# Approximate values from a learned model (not first-principles results)

[ML-r2SCAN+rVV10 with HSE06 band edges] Fm-3m KI(100) on R-3m SmSI(0001) (remark: 4f levels left out): barrier height for holes going from the film to the substrate = 0.7 eV
[ML-r2SCAN+rVV10] Ba2Ag2AsP (space group P-6m2) (remark: without LO-TO splitting): highest-frequency Γ mode without LO–TO splitting = 204 cm^-1
[ML-PBEsol] Hf3N2 (space group No. 164): ρ(300 K) = 33 μΩ-cm
[ML-r2SCAN, quasi-harmonic to first order] Ga8SbP7 (space group No. 216): mean linear thermal expansion coefficient at 300 K from r2SCAN = 6 10⁻⁶/K